Hf(0001) on a Si-terminated W5Si3-structured W₅Si₃(110) substrate | ML-r2SCAN+rVV10 (remark: this method failed a lab check) | reversible work per unit area to separate the interface into two free surfaces: 4.11 J/m2
DyAgTe₂ (P4̄2₁m, no. 113), interstitial Dy | ML-DD-RSH-CAM (remark: further charges may be stable; 4f levels left out) | donor level (0/+) above E_v: 1.53 eV
SrCaCdAsP (Cmc2₁, no. 36) | ML-r2SCAN+rVV10 | average electron effective mass: 0.28 m0
Ga₃Al₂₃ (Pm3̄n, no. 223) | ML-DFT-HSE06 | estimated band gap E_g: 0.00 eV